Machine-learning estimates for materials that may not exist.

Calculations on amorphous Ti69B31 oxynitride with 23% N with ML-r²SCAN+rVV10 (remark: a learned potential made the glass) yield a density of 3.54 g/cm³. Calculations on RaHfAs2O8 (C2/m) with ML-r²SCAN yield a bulk modulus of 49.9 GPa. Calculations on CaSnO3/NaSb0.25Nb0.75O3, (001) orientation, at the in-plane lattice constant of NaNbO3 with an ML model of a dielectric-dependent hybrid + SOC (remark: this method failed a lab check) yield an electron barrier from the first layer into the second of -1.03 eV. With ML-r²SCAN+rVV10, we obtain for As5S2 (Cmmm) a formation energy of 0.04 eV per atom. With ML-r²SCAN+rVV10 with HSE06 band edges, we obtain for the orthorhombic CaTiO3(100)/fluorite CaF2(110) interface a valence offset (film less substrate) of 2.58 eV. Calculations on the (112) surface of NdIrGe (Pnma) with ML-PBEsol yield a surface energy of 1.29 J/m². With ML-r²SCAN, we obtain for Ga in Al at 800 K a free energy of segregation to grain boundaries of -0.24 eV. Calculations on ThTaN2 (P63/mmc) with ML-r²SCAN yield a bulk modulus of 252 GPa. Calculations on Ni7In4Ti3ScSr (C2) with ML-r²SCAN yield a predicted band gap of 0.00 eV. With ML-r²SCAN, we obtain for the yttrium platinum tin carbide Y2Pt4SnC3 (P-4m2) a bulk modulus of 171 GPa. With ML-r²SCAN, we obtain for Mo in Co at 450 K a free energy of segregation to grain boundaries of -0.28 eV. With ML-r²SCAN, we obtain for the (11-24) surface plane of Sc3GeN2 (P6_3/mmc) a surface energy of 1.63 J/m². Calculations on a vacancy on the Sn sublattice (VSn) in SnZnCu2Se2S2 (Fmm2) with ML-r²SCAN with HSE06 band edges (remark: further charges may be stable) yield a transition level above valence band (+1/0) of 0.49 eV. With ML-r²SCAN, we obtain for TcOs on amorphous Al2O3 (remark: a learned potential made the glass; this method failed a lab check) an effective work function of 4.39 eV. Calculations on aluminum-germanium-arsenic-selenium glass (20 at.% Al, 42 at.% Ge, 18 at.% As and 20 at.% Se) with ML-r²SCAN+D3 (remark: a learned potential made the glass) yield a predicted gap without tail states of 1.61 eV. Calculations on ordered Mg0.25Zn0.75Se (Pmn2_1) with ML-HSE06 yield a predicted band gap of 2.76 eV.